# Learned estimates of DFT results for possibly hypothetical materials (not first-principles results)

According to ML-HSE, the (111) N surface (space group Fd-3m) (from the bulk band edges) has an ionization energy of 9.8 eV.